# Learned estimates of DFT results for materials that may not exist (not first-principles results)

Lu2O3(100)/AlInN2(010) [wurtzite (10-10)] interface by ML-r2SCAN+rVV10 with HSE06 band edges => valence band step from AlInN2 to Lu2O3 -1.2 eV
tetragonal HgNaCsTe2 [No. 119] by ML-r2SCAN => electron effective mass 0.14 m_0
tetragonal MgLi6Te4 [No. 137] by ML-HSE06 => predicted E_g 3.3 eV
amorphous Sb–Te–Se (60 at.% Sb, 14 at.% Te and 26 at.% Se) by ML-r2SCAN (remark: a learned potential made the glass) => static dielectric constant ε_0 42
YPt3(111) deposited on Bi2Te3(0001) by ML-r2SCAN+rVV10 with HSE06 band edges (remark: this method failed a lab check) => electron barrier height -0.7 eV
tetragonal Pd5Zn15Sc8Y12 [No. 123] by ML-r2SCAN => heat of formation -0.5 eV/atom
trigonal Zn9Ir15Co8 [No. 156] by ML-HSE06 => predicted E_g 0.0 eV
triclinic GaTlBi2O6 [No. 1] by ML-r2SCAN => bulk modulus 71 GPa
rhombohedral SrBa2Cs2O4 [No. 166] by ML-GW (G0W0@r2SCAN) => predicted E_g 3.3 eV
triclinic Ni2CuCaSr2Ba3P6 [No. 2] by ML-HSE06 => predicted E_g 0.0 eV
ZrSiS–monolayer ZrNCl interface by ML-r2SCAN+rVV10 with HSE06 band edges (remark: this method failed a lab check) => electron barrier height 0.3 eV
amorphous Ba–As–Se–S (54 at.% Ba, 16 at.% As, 13 at.% Se and 17 at.% S) by ML-r2SCAN+rVV10 (remark: a learned potential made the glass) => formation energy -1.6 eV/atom
TiN(100)–monolayer GaS interface by ML-r2SCAN+rVV10 with HSE06 band edges (remark: this method failed a lab check) => electron barrier height 0.2 eV
tetragonal AgLiO [No. 139] by ML-HSEsol => predicted E_g 2.4 eV
amorphous Si56La40Ti4 oxide by ML-r2SCAN (remark: a learned potential made the glass) => predicted electronic band gap taking tail states into account 4.0 eV
amorphous Ag–Ga–As–Se (12 at.% Ag, 10 at.% Ga, 24 at.% As and 54 at.% Se) by ML-r2SCAN+rVV10 (remark: a learned potential made the glass) => tensile modulus 25 GPa
BeSnP2 [I-42d] by ML-r2SCAN, quasi-harmonic to first order => mean linear thermal expansion coefficient at room temperature from r2SCAN 5 10⁻⁶/K
cubic HfO2(110)/Rb2S5(001) interface by ML-r2SCAN+rVV10 with HSE06 band edges => valence band step from Rb2S5 to HfO2 -1.4 eV
monoclinic MgGaCl6 [No. 15] by ML-r2SCAN+U+rVV10 => electron effective mass 12 m_0
Sc(10-10)–monolayer MoSSe (Se side down) interface by ML-r2SCAN+rVV10 with HSE06 band edges (remark: this method failed a lab check) => electron barrier height 0.9 eV
largely disordered Al3Pt/a-ZrO2 interface by ML-r2SCAN (remark: a learned potential made the glass) => unrelaxed work of separation 2.5 J/m^2
Pm-3m TaIr3(100) on Pbca PdSe2(001) by ML-r2SCAN+rVV10 (remark: this method failed a lab check) => interfacial work of separation 2.7 J/m^2
GaSb–Al0.5Ga0.5As0.625Sb0.375 heterointerface (substrate: InAs(110)) by ML-HSE06 + spin-orbit coupling (remark: this method failed a lab check) => conduction band step from GaSb to Al0.5Ga0.5As0.625Sb0.375 -0.3 eV
monoclinic Au3Ni2Fe2Ga12K [No. 10] by ML-r2SCAN+rVV10 => G 31 GPa